formula; symmetry; functional; interband ε2 (3 eV)
orthorhombic PtRh3Zn2; Cmmm; ML-r2SCAN; 12.6
Ti2Pd3Zn; P4/mmm; ML-r2SCAN; 12.7
Ca3Au9Cd2; Immm; ML-r2SCAN; 5.89
orthorhombic Ag2Cu9La3; Immm; ML-r2SCAN; 10.7
orthorhombic AuCuZr2; Pmma; ML-r2SCAN; 16.7
tetragonal AsS3Ti24; P-4; ML-r2SCAN; 16.4
orthorhombic NiPt2Zn3; Pbam; ML-r2SCAN; 9.9
Nb2Al5; P4/mbm; ML-r2SCAN; 15.3
Sr3Bi5Se8; R-3m; ML-r2SCAN; 12.5
orthorhombic In3SnTe4; Pmmn; ML-r2SCAN+rVV10; 17.3
orthorhombic Ca2GaNi2; Immm; ML-r2SCAN; 9.1
tetragonal CaCu2Zn2; I4/mmm; ML-r2SCAN; 3.86
tetragonal Ag2As2PbSiZr2; P-4m2; ML-r2SCAN; 17.4
monoclinic CNi2Sr2V2; C2/m; ML-r2SCAN; 11.0
tetragonal AuNiZn2; P4/mmm; ML-r2SCAN; 11.4
rhombohedral GaRu3Sc4; R-3m; ML-r2SCAN; 13.5